Compound & Space group & Theory & Remark & Result \\
\hline
EuAs12Pt3Au8 & P4mm & ML-r²SCAN & - & plasma frequency 3.21 eV \\
tetragonal B$_5$Cr$_3$Mo$_4$Ta(114) slab & I4$_1$/amd & ML-r²SCAN & - & surface energy 3.15 J/m² \\
orthorhombic HfO$_4$Sn(021) slab & Cmmm & ML-r²SCAN & - & ionization energy 7.40 eV \\
Al0.125Ga0.875As0.375Sb0.625/Si0.25Ge0.75 on ZnS0.25Te0.75(110) & - & ML-HSE06+SOC & this method failed a lab check & electron barrier from the first layer into the second -0.53 eV \\